Approximate values: calculated results with some random noise added.

Next is As migration by the vacancy mechanism in AlN (P63mc, wurtzite, on N's site, paired with a vacancy of N, charge +1), where approximate r2SCAN meta-GGA puts the migration barrier (within the (0 0 1) plane) at about 4.66 eV.
This section concerns interstitial Hf diffusion in 3C-SiC (F-43m, 4+ charge state), whose migration barrier (in all three dimensions) in approximate r2SCAN meta-GGA is 2.87 eV.
As for In migration by the interstitial mechanism in TiO2 (P42/mnm, rutile, charge +3) (remark: In r2SCAN a form with the displaced host atom further from the guest, or the host further rearranged, lies up to 0.5 eV below the lowest compact form), the migration barrier (in all three dimensions) with approximate r2SCAN meta-GGA comes out at 0.61 eV.
If you need the migration barrier (along [1 -1 0]) for vacancy-mediated Al diffusion on the Ge sublattice in rutile GeO2 (P4_2/mnm, 5- charge state) (remark: The guest and the vacancy have formal charges of one sign, so they may repel, and be kept together only by the definition), approximate HSE06 hybrid DFT gives 2.5 eV.
Q: What is the approximate HSE06 hybrid DFT migration barrier (in all three dimensions) for interstitial Ca diffusion in zincblende BN (F-43m, 2+ charge state) (remark: In r2SCAN a form with the displaced host atom further from the guest, or the host further rearranged, lies up to 0.3 eV below the lowest compact form)? A: about 1.99 eV.
The short answer is that the approximate r2SCAN meta-GGA migration barrier (in all three dimensions) for interstitial N diffusion in bixbyite Y2O3 (Ia-3, 3- charge state) (remark: In r2SCAN a form with the displaced host atom further from the guest, or the host further rearranged, lies up to 0.3 eV below the lowest compact form) is about 2.22 eV.
For interstitial Ni diffusion in zircon-type ZrSiO4 (I4_1/amd, neutral charge state), the approximate r2SCAN meta-GGA migration barrier (along [0 0 1]) is 0.18 eV.
Within the approximate r2SCAN meta-GGA approximation, the migration barrier (along [0 1 0]) for vacancy-mediated S diffusion on the O sublattice in β-Ga2O3 (C2/m, 2+ charge state) takes the value about 2.1 eV.
If approximate HSE06 hybrid DFT is used for interstitial Mo diffusion in AlN (2+ charge state, unpaired electrons: 2), the resulting migration barrier (within the (0 0 1) plane) is about 1.76 eV.
Based on approximate r2SCAN meta-GGA, the migration barrier (along [0 0 1]) for interstitial Pt diffusion in orthorhombic Si2N2O (Cmc2_1, neutral charge state) is estimated at about 1.25 eV.
Within approximate HSE06 hybrid DFT, the migration barrier (in all three dimensions) for vacancy-mediated Hf diffusion on the Ga sublattice in GaP (2- charge state) comes to 2.7 eV.
Turning to vacancy-mediated S diffusion on the O sublattice in tetragonal SnO (P4/nmm, 2+ charge state), the approximate r2SCAN meta-GGA migration barrier (within the (0 0 1) plane) amounts to about 0.65 eV.
Next is interstitial Cu diffusion in θ-Al2O3 (C2/m, 1+ charge state), where approximate HSE06 hybrid DFT puts the migration barrier (along [0 1 0]) at 0.10 eV.
Using approximate r2SCAN meta-GGA, we find that the migration barrier (in all three dimensions) for vacancy-mediated Zn diffusion on the Ni sublattice in fluorite-type NiSi2 (Fm-3m) (remark: In r2SCAN the search met a form with two or more host atoms on other elements' sites, 3.2 eV under the path's top) is 3.23 eV.
